ML-r²SCAN+U predicts that Ra$_{2}$BiF$_{8}$ (Imm2, orthorhombic) has a shear modulus of elasticity of 22.4 GPa.